Surrogate-model predictions

Compound  Functional  Interfacial work of separation [J m-2]
CdSb-type ZnAs(010)/rhombohedral SrCN2(01-12)  ML-predicted r2SCAN+rVV10  0.6
Fm-3m Cu(110) on Pm-3m LaPb3(111)  ML-predicted r2SCAN+rVV10  2